Estimates, from a fitted model

Columns: ML-estimated bandgap [electron volts]; ML-estimated formation enthalpy [eV/atom]; ML-estimated melting point [K]
Cu1 Nb3 O12 Te2: 2.17 -2.08 1273
LaF0.02H2.88: 1.92 -0.63 1310
CuCl0.1I0.9: 2.90 -0.36 837
Mg1 O9 Sr3 Ta2: 4.49 -3.34 2337
Ta0.01Nb0.99S3: 0.94 -0.99 1322
K2Mn3Te4: 1.84 -0.81 1175
Cd1 Mg2 Se3: 3.17 -1.21 1452
rhombohedral Rb1 S1 Se1 Yb1 (R-3m): 2.39 -1.91 1494
Nd1.98La0.02VFeO6: 0.47 -3.01 1928
La3InGe0.5S6.44O0.56: 2.61 -1.97 1561
Ge5 K2 Ni3 O14: 3.66 -1.86 1670
Gd1 Hg1 K1 Se3: 2.38 -1.37 1218
Y0.6CeSc0.4O3: 2.94 -3.90 2459
CaCsH3Pd: 2.83 -0.48 882
Dy1 Rb1 S3 Zn1: 3.27 -1.76 1510
Nb4 S16 Sr3 Tb2: 1.56 -1.65 1437